Neural-network predictions (not simulated directly).

[ML-HSE06+SOC] junction between Al0.1875Ga0.8125As0.125Sb0.875 and GaSb, pseudomorphic on GaAs(001) (remark: this method failed a lab check): hole barrier from the first layer into the second = -0.2 eV
[ML-r²SCAN+U] Li2MnTeO6 (R3): bulk modulus = 121 GPa
[ML-DFT (r2SCAN)] stack with a mixed oxide of radium (75%) and actinium (25%) between amorphous SiO2 and amorphous HfO2 (remark: a learned potential made the glass; this method failed a lab check; the HfO2 is largely crystalline): threshold shift = -0.99 V
[ML-r²SCAN+rVV10] I4/mmm La2BiO2(101) on Pnma ZrGe(001) (remark: this method failed a lab check): work of separation = 1.4 J/m²
[ML-r²SCAN+rVV10] C14H11ClN2O (P-1): hole mass = 8 m_e
[ML-DFT (r2SCAN)] Ca(OH)2·H2O (P1): static dielectric constant = 8
[ML-DFT (r2SCAN)] LiAc2AgO4 (P-1): estimated band gap = 2.5 eV
[ML-r²SCAN+rVV10] a-S0.72Ag0.23In0.05 (remark: a learned potential made the glass): Young's modulus = 28 GPa
[ML-RPBE] Sr3LaY3Te8 (R-3m), (12-38) surface: adsorption energy of O by RPBE = -0.9 eV
[ML-DFT (r2SCAN)] amorphous Si61Al39 oxynitride with 40% N (remark: a learned potential made the glass): formation energy = -2.2 eV/atom
[ML-r²SCAN with HSE06's shift] amorphous Al84Hf8La8 oxide (remark: a learned potential made the glass; this method failed a lab check): estimated Tauc gap = 6.2 eV
[ML-r²SCAN+rVV10] CoGaTaS5 (P63mc): estimated band gap = 0.0 eV